None of the values below was calculated or measured; each is a machine-learned estimate of what the named method would yield. Some random noise has been added.

The interfacial work of separation (both surfaces relaxed, impurity retained by the one that binds it more strongly) that ML-predicted r2SCAN assigns to the Ir(111)/ZrO2(001) (baddeleyite structure) interface after the addition of Cl at 9.9 atoms per nm² (remark: not checked against measurements) is 0.1 J/m2.
Here the defect-pair binding energy (all species neutral, positive for attraction) for the first-neighbour pair formed by Si substituting for O and the Sc interstitial in hexagonal La2O3 is given by ML-predicted HSE06 as about 2.8 eV.
We consider diamond with a single Al interstitial sitting right next to substitutional Br (remark: all defects neutral), for which the ML-predicted HSE06 binding energy is 0.6 eV.
In the case of SiGe with Mg occupying one Ge site sitting right next to Sb on the Ge sublattice, the pair binding energy (neutral charge states, negative if unbound) from ML-predicted HSE06 is 1.49 eV.
ML-predicted HSE06 | the H interstitial immediately neighbouring Be occupying one Cu site in cuprite Cu2O | defect binding energy (pair and separate parts all uncharged, positive means bound) | 1.8 eV
For reference, the ML-predicted r2SCAN+rVV10 interfacial work of separation for the W(110)-on-X1 oxyorthosilicate-type La2SiO5(-101) interface carrying N at 1/2 monolayer coverage (remark: this method failed a lab check: a work of adhesion's change between two substrates) is 1.5 J/m².
With exchange and correlation described by ML-predicted HSE06, the neutral binding energy (referenced to the two isolated neutral defects, positive if pairing is favoured) for the 1NN complex of the Bi-on-Ge substitution with the Pt_i defect in SiGe, ordered as zinc blende (the real alloy is random) is 0.4 eV.
With exchange and correlation described by ML-predicted r2SCAN, the best-site segregation energy (interface minus semiconductor interior) for an extra Nb atom between lattice sites at the interface between Cr and SiGe(001) (remark: an idealized interface) is about -2.2 eV.
The ML-predicted HSE06 data give the neutral binding energy (referenced to the two isolated neutral defects, positive if pairing is favoured) for the nearest-neighbour configuration of substitutional Hf on the W site and a vacancy on the W sublattice in monolayer WS2 as 0.2 eV.
With the ML-predicted r2SCAN+rVV10 functional, the work of separation for a film of Bi(0001) on corundum-type Al2O3(0001) with Ti at 2.2 atoms per nm² at the interface (remark: this method failed a lab check: a work of adhesion's change between two substrates) works out to 1.0 J/m2.
Based on ML-predicted HSE06, the interstitial detachment energy (cost of moving the added interstitial far from the cluster, all species neutral) for a single GeV defect in silicon after capturing one Pt atom in an interstitial position is estimated at 5.0 eV.
We report the ML-predicted r2SCAN+rVV10 work of adhesion (energy per area to part the interface into relaxed surfaces, leaving the impurity where the energy is lower) for Au(001) bonded to rock salt-type NaF(001) with a sheet density of 1.2e15 O atoms per cm² in between (remark: this method failed a lab check: a work of adhesion's change between two substrates) as 0.4 J/m2.
Evaluating the energy of segregation (dopant at the optimal interface site minus dopant in the semiconductor) for an interface between PtSi and Ge(111) containing one Pt atom in an interstitial position (remark: an idealized interface) with ML-predicted r2SCAN gives -1.5 eV.
